| crystal | symmetry | method | unscreened plasma frequency [eV] |
|---|---|---|---|
| orthorhombic Sc₅Ga₅Ag₂Pd₃Pt₅ | Cmmm, orthorhombic | ML-r2SCAN | 3.78 |